Machine-learning estimates for possibly hypothetical materials (not calculations):

PbMgVO4 (Cmcm), interstitial Co, in the growth that favours it most
functional: ML-r2SCAN with HSE06 band edges
remark: further charges may be stable
defect formation energy E^f for a mid-gap Fermi level: 2.01 eV

LaScO3/YInO3 on SrTiO3(001)
functional: an ML model of a dielectric-dependent hybrid+SOC
remark: this method failed a lab check
VBM of the first layer relative to the second layer: -0.12 eV

InP/Al0.6875Ga0.3125Sb on InP(001)
functional: ML-HSE06+SOC
remark: this method failed a lab check
CBM of the second layer relative to the first layer: 0.59 eV

R3m InSe(0001) on R-3m RbDyS2(10-11)
functional: ML-r2SCAN+rVV10
remark: this method failed a lab check
work of separation (WoS): 0.16 J/m²

non-crystalline (TiO2)0.51(GeO2)0.42(TeO2)0.07
functional: ML-r2SCAN
remark: a learned potential made the glass
static dielectric constant ε_0: 14.4

La2PbO4 (Fd-3m)
functional: ML-r2SCAN
compression modulus: 90 GPa

Rh3BSb (P-1), (1-11) surface
functional: ML-r2SCAN
work function: 4.74 eV

non-crystalline (La2O3)0.299(SiO2)0.558(TiO2)0.143
functional: an ML model of a learned potential
mass density ρ_m: 4.52 g/cm^3

cubic Y3BiMgSe3 (Pm-3m)
functional: ML-r2SCAN+rVV10
remark: without LO-TO splitting
maximum zone-center phonon frequency (no LO-TO splitting): 211 cm^-1

non-crystalline (TiO2)0.87(GeO2)0.13
functional: ML-r2SCAN+rVV10
remark: a learned potential made the glass
Young's modulus: 113 GPa

TaN(110)/1L antimonene junction
functional: ML-r2SCAN+rVV10
rigid work of separation: 2.48 J/m²

IrZn on an amorphous ZrO2 substrate
functional: ML-r2SCAN
remark: a learned potential made the glass
unrelaxed work of adhesion: 1.44 J/m²

K(110) coating on B-terminated MoB2(0001)
functional: ML-r2SCAN+rVV10
remark: this method failed a lab check
interfacial cleavage energy: 1.66 J/m²

non-crystalline Al23Zr18B59
functional: ML-r2SCAN
remark: a learned potential made the glass; the modulus is about 15% above a fully relaxed glass's
Young's modulus: 189 GPa

B in the Al matrix (T = 700 K)
functional: ML-r2SCAN
free energy of grain boundary segregation: -0.78 eV

La3NbPd12 (I4/m)
functional: ML-r2SCAN
ω_p: 3.05 eV

cubic GdTiCo2 (I4_132), (100) facet
functional: ML-PBEsol
E_surf: 1.67 J/m²

orthorhombic Li4CaFe3Si3O12 (Pnma)
functional: ML-r2SCAN+U and HSE06
low-frequency dielectric constant: 8.4

crystalline IrTaN2 on an amorphous Al2O3 substrate, with 7 interfacial O atoms per nm²
functional: ML-r2SCAN
remark: a learned potential made the glass; this method failed a lab check
effective work function: 5.75 eV

hexagonal La3Ir (P6_3/mcm), (11-20) facet
functional: ML-r2SCAN
E_surf: 0.68 J/m²

monoclinic La2ZnPtSe3O3 (P2_1)
functional: ML-r2SCAN
compression modulus: 77 GPa

tetragonal TbPr3Sc2Mn6Ni4 (I-4m2), (101) facet
functional: ML-r2SCAN
E_surf: 1.31 J/m²

tetragonal Ca5Pd3 (I4/mcm)
functional: ML-r2SCAN+rVV10
modulus of rigidity: 18.6 GPa

Ge(110) covered by Mo3Si
functional: ML-r2SCAN
interface energy: 1.46 J/m²